Estimates for ideal, clean interfaces

When AlB2-type YSi₂(112̄0) on top of Ta₃Al₂C(110) is calculated with ML-predicted r2SCAN+rVV10, the work of interfacial separation is 2.9 J m-2. We ran ML-predicted r2SCAN+rVV10 on Pnma LaYO3(100) on Pbam Bi2Al4O9(100) and found that its work of interfacial separation is 0.5 J m-2. When FeNi(001) on top of Ti₂O₃(011̄2) is calculated with ML-predicted r2SCAN+rVV10, the work of interfacial separation is 2.5 J m-2. We ran ML-predicted r2SCAN+rVV10 on SrPd₅(112̄1) on top of Mo₅Si₃(101) and found that its work of interfacial separation is 4 J m-2. When Tl(0001) on Si-ended Ti3SiC2(0001) (312 MAX structure) is calculated with ML-predicted r2SCAN+rVV10 (remark: this method has passed no lab check, and failed one on pairs that react), the work of separation (WoS) is 1.3 J m-2. When NbAs₂(201̄) on top of CaZn₂P₂(0001) is calculated with ML-predicted r2SCAN+rVV10 (remark: this method failed a lab check: work of separation), the work of interfacial separation is 1 J m-2. We ran ML-predicted r2SCAN+rVV10 on Ga(010)/ZrSi(111) (FeB structure) (remark: this method has passed no lab check, and failed one on pairs that react) and found that its work of separation (WoS) is 2.3 J m-2. When PrH₂(111) on top of Ru(101̄0) is calculated with ML-predicted r2SCAN+rVV10, the work of interfacial separation is 3.3 J m-2.